Task: estimate the ML-r2SCAN and r2SCAN+rVV10 result for MgCdSn2P4 [P-1, no. 2].
Answer: n 3.04